| crystal | space group | functional | transverse acoustic velocity [km s⁻¹] |
|---|---|---|---|
| InPrZn2 | Fm-3m, No. 225 | ML-DFT (r2SCAN) | 2.1 |
| Cu2GaNi2Si3Ti2 | I-4m2, No. 119 | ML-DFT (r2SCAN) | 3.7 |
| HfNiSi3 | Cmmm, No. 65 | ML-DFT (r2SCAN) | 3.7 |
| Mg4In3Al | Pmm2 | ML-DFT (r2SCAN) | 2.1 |
| Nb2Rh6B | Fm-3m | ML-DFT (r2SCAN) | 3.2 |
| Na2NiO4Ti | P2/m, No. 10 | ML-DFT (r2SCAN) | 4.3 |
| NbPtRu | Cmcm, No. 63 | ML-DFT (r2SCAN) | 2.6 |
| AuBe2Rh | Fm-3m, No. 225 | ML-DFT (r2SCAN) | 2.1 |
| AuGe5Se4 | I4/mmm | ML-DFT (r2SCAN) | 2.3 |
| ordered Zn0.8Hg0.2Te | I-4, No. 82 | ML-r2SCAN+rVV10 | 1.9 |
| Cr2Ga4O9 | P-3c1, No. 165 | ML-r2SCAN+U | 4.3 |
| AsC2SiTi4 | P-6m2, No. 187 | ML-DFT (r2SCAN) | 4.8 |
| CuPd3Sn4Y2 | P-4m2, No. 115 | ML-DFT (r2SCAN) | 1.6 |
| Bi2OTe2 | R-3m, No. 166 | ML-r2SCAN+rVV10 | 1.5 |
| HgI4Rb2 | P21/m, No. 11 | ML-r2SCAN+rVV10 | 0.97 |
| LaPt3S4 | Pm-3n, No. 223 | ML-DFT (r2SCAN) | 2.1 |